Every entry in this file is a machine-learned estimate of what the listed functional would return, not a calculated or measured result. Some random noise has been added.

The defect-pair binding energy (all species neutral, positive for attraction) obtained with surrogate HSE06 for one O atom in place of a host S atom immediately neighbouring the Cl_S substitutional defect in zinc-blende ZnS is 1.0 eV.
Method: surrogate r2SCAN; property: interfacial segregation energy; structure: the Li interstitial at the interface of Si(001) with an overlayer of WSi2 (remark: an idealized interface); value: -0.85 eV.
Based on surrogate HSE06, the defect-defect binding energy for a pair of adjacent defects in zinc-blende GaAs comprising the H-on-As substitution and a single Al atom replacing Ga (remark: all defects neutral) is estimated at about 0.3 eV.
When Cu(111) bonded to CaO(001) (rock salt structure) with an amount of N equivalent to 1/2 ML in between (remark: this method failed a lab check: a work of adhesion's change between two substrates) is treated with surrogate r2SCAN+rVV10, the film-substrate work of separation (including relaxation, with the impurity remaining on the surface where it is more stable) is 0.5 J/m2.
The relaxed film-substrate work of separation obtained with surrogate r2SCAN for the Cr(110)/TiSi-ended Mn5Si3-type Ti5Si3(10-11) boundary decorated with 12.3 Mn atoms per square nanometre (remark: not checked against measurements) is 4.50 J/m2.
In the surrogate HSE06 description of Ga occupying one Ti site in the first coordination shell of an interstitial vanadium atom in tetragonal SrTiO3 (remark: all defects neutral), the pair binding energy is 3.2 eV.
For the Ag interstitial placed at the ErS-on-Si(111) interface (remark: an idealized interface), surrogate r2SCAN gives the interfacial segregation energy as -2.88 eV.
With the surrogate HSE06 functional, the pairing energy (isolated neutral defects minus neutral pair, positive if bound) for O substituting for N with one Na atom in an interstitial position as its nearest neighbour in wurtzite AlN works out to about 1.4 eV.
Turning to the defect in Si made by adding one Ti atom in an interstitial position to the dopant-decorated vacancy As2V, the surrogate HSE06 incremental binding energy (separate cluster and interstitial minus the combined complex, all neutral) amounts to 2.2 eV.
Going by surrogate r2SCAN+rVV10, the relaxed separation work (lower of the values for leaving the impurity on the film or on the substrate) for Au(001) in contact with MnP-type IrSi(011) across an interface containing O at an areal density of 12.0 nm^-2 (remark: this method has passed no lab check, and failed one on pairs that react) should be 1.16 J/m2.
System: the Bi_Se substitutional defect as a nearest neighbour of substitutional Br on the Se site in monolayer WSe2; functional: surrogate HSE06; neutral-state binding energy: about 1.4 eV.
Within the surrogate HSE06 approximation, the stepwise interstitial binding energy for W at an interstitial site trapped by a cluster of three Be substituted next to a vacancy in Si (remark: all defects neutral) takes the value about 2.01 eV.
System: one W atom in an interstitial position and Al occupying one Si site side by side in SiGe; functional: surrogate HSE06; pairing energy (isolated neutral defects minus neutral pair, positive if bound): 1.6 eV.
We report the surrogate HSE06 pair stabilization energy (energy saved by combining two neutral defects into a neutral complex) for the 1NN complex of the B vacancy with the Sr_B substitutional defect in BN (P63/mmc) as 3.5 eV.
Checked the surrogate r2SCAN+rVV10 film-substrate work of separation (including relaxation, with the impurity remaining on the surface where it is more stable) for Au(001) bonded to Ta2B(101) (CuAl2 structure) with 0.69 ML of O in between (remark: this method has passed no lab check, and failed one on pairs that react) and got about 1.0 J/m2.
With exchange and correlation described by surrogate r2SCAN+rVV10, the relaxed film-substrate work of separation for the Ru(0001)/O-ended delafossite-type PdCoO2(0001) stack with 10.4 atoms of O per square nanometre between the layers (remark: this method has passed no lab check, and failed one on pairs that react) is 0.3 J/m².
